A fitted model's guesses

crystal	space group	system	theory	remark	result
W₇Te₂S₁₂	Cm	neutral W vacancy defect, W-rich	ML-DFT-r2SCAN	-	ΔEf 5.52 eV
CaHfO₃/BiAlO₃, pseudomorphic on Ba₀.₅Pb₀.₅TiO₃(001)	-	-	an ML model of a dielectric-dependent hybrid + SOC	this method failed a lab check	conduction band step from CaHfO₃ to BiAlO₃ -2.90 eV
LiTiOF₃	P2₁/c	-	ML-DFT-r2SCAN	without LO-TO splitting	highest phonon wavenumber at q = 0 (without LO–TO splitting) 835 cm-1
single-layer α-In₂Se₃ (octahedral In down)/Mg (101̄0)	-	-	ML-r2SCAN+rVV10 with HSE06 band edges	this method failed a lab check	Ec − EF at the interface -0.40 eV
MgAg₃Ga₃(077̄2) surface	R3̄	-	ML-DFT-r2SCAN	-	work function φ 4.16 eV
MoBi2Al5	I4/mmm	-	ML-DFT-r2SCAN	-	intraband plasma frequency 4.51 eV
PbSnO₃/LaAl₀.₅In₀.₅O₃, pseudomorphic on SrTiO₃(001)	-	-	an ML model of a dielectric-dependent hybrid + SOC	this method failed a lab check	conduction band step from PbSnO₃ to LaAl₀.₅In₀.₅O₃ 2.54 eV
KRb₂Co₆BiTe₃Br₁₂	Cc	-	ML-DFT-HSE06	-	estimated bandgap 2.53 eV